Within ML-r²SCAN, the (110) surface of PbTa4Nb4O21 (P2/c) is found to have an ionisation energy of 7.3 eV.
Within ML-r²SCAN, the (001) surface of InSe2 (C2/m) is found to have a surface formation energy of 0.1 J/m².